Estimates for ideal, clean interfaces

## Ni3Se2 (10-11) on a tetragonal ZrO2 (001) substrate
estimated r2SCAN+rVV10 results
remark: this method failed a lab check: work of separation
work of separation: 0.5 J/m²

## I4/mcm Hf2Ge(112) on Cmcm ScSi(010)
estimated r2SCAN+rVV10 results
work of separation: 2.4 J/m²